# Estimates from a network trained on simulations for known or invented materials

Crystal	Space group	Method	Interband ε_2 at 5 eV
Sb₃Pt₂P₄	C2/m	ML-DFT (r2SCAN)	10.7